Estimated by a model fitted to DFT

- monoclinic ZrO2, substitutional Zn on the Zr site as a nearest neighbour of W occupying one Zr site: ML-estimated HSE06 energy released by the reaction W_Zr(-1) + Zn_Zr(-2) → W_Zr–Zn_Zr(-3) -0.18 eV
- monoclinic HfO2, In on Hf's site next to P on Hf's site: ML-estimated HSE06 (remark: shallow levels aren't counted) ε(+1/0) measured down from the conduction band edge 5.06 eV
- HfZrO4 [Pc], nearest-neighbor pair of a Na_Hf substitution and substitutional magnesium on the zirconium sublattice, an ordered alloy: ML-estimated HSE06 binding energy associated with Mg_Zr(0) + Na_Hf(0) → Mg_Zr–Na_Hf(0) 1.41 eV
- beta-Ga2O3, complex of substitutional calcium on the gallium sublattice and a copper atom at an interstitial site: surrogate HSE06 binding energy with the Fermi level at the conduction band's bottom 0.61 eV
- GeO2 [P3121], P in interstitial configuration in charge state +1, α-quartz: ML-estimated r2SCAN kinetic barrier to long-range diffusion 1.35 eV
- 4H-SiC, Na on C's site next to interstitial O: ML-estimated HSE06 fixed-charge binding energy (q = +1) 2.31 eV
- zinc-blende SiGe, Mn on Ge's site next to O on Si's site, an ordered alloy: ML-estimated HSE06 (remark: shallow levels aren't counted) energy of the 0/-1 transition above the valence band top 0.66 eV
- quartz (SiO2) [P3221], C-on-O substitution in the first coordination shell of one Cr atom in an interstitial position: ML-HSE06 (remark: shallow levels aren't counted) position of the +2/+1 level above the VBM 1.62 eV
- zinc-blende InP, P on the In sublattice adjacent to Hf substituting for In: surrogate HSE06 (remark: shallow levels aren't counted) +2/+1 thermodynamic level (from VBM) 0.64 eV
- α-Al2O3 [R-3c], nearest-neighbour pair of Mn at a site normally held by Al and K occupying one Al site: ML-HSE06 stabilization energy of the pair in K_Al(-1) + Mn_Al(+1) → K_Al–Mn_Al(0) 1.56 eV
- YF3, +3 state of interstitially diffusing Ga, orthorhombic: surrogate HSE06 migration energy 1.58 eV
- zinc-blende ZnS, nearest-neighbor pair of La replacing a Zn atom and Fe on the Zn site: surrogate HSE06 energy gain upon Fe_Zn(-1) + La_Zn(+1) → Fe_Zn–La_Zn(0) 0.54 eV
- zinc-blende CdTe [F-43m], complex of Be at a Cd site and a vacant Cd site: estimated HSE06 (remark: shallow levels aren't counted) transition level for 0/-2 relative to the VBM 0.61 eV
- ZnTe [F-43m], interstitial Si diffusion, zinc-blende, charge +1: ML-predicted r2SCAN migration barrier 0.65 eV
- rutile TiO2, Br on interstitial sites carrying total charge +3: ML-estimated r2SCAN rate-limiting migration barrier 1.25 eV
- GaN [P63mc], interstitially diffusing Cr with charge +2, wurtzite: estimated HSE06 energy barrier for diffusion (excluding formation) 1.52 eV